ML estimates for real and hypothetical materials (not calculations).

Calculations on a lithium interstitial defect (Li_i) in O8Te2Zr in P2_13, no. 198 with ML-DD-RSH-CAM (remark: further charges may be stable) yield a (1+/0) thermodynamic transition level below the conduction band edge of 1.0 eV. Calculations on a missing tantalum atom (v_Ta) in NO2SnTa in P-1, no. 2 with ML-r²SCAN with HSE06 band edges (remark: further charges may be stable) yield a (1+/0) thermodynamic transition level below the conduction band edge of 2.0 eV. With ML-HSE06, we obtain for Er on Hg's site in HgBeS2 in I-42d (remark: further charges may be stable; 4f levels left out) a (1+/0) thermodynamic transition level below the conduction band edge of 0.0 eV. Calculations on tantalum-site tungsten (W_Ta) in gamma-NOTa with ML-HSE06 (remark: further charges may be stable) yield a (1+/0) thermodynamic transition level below the conduction band edge of 0.6 eV.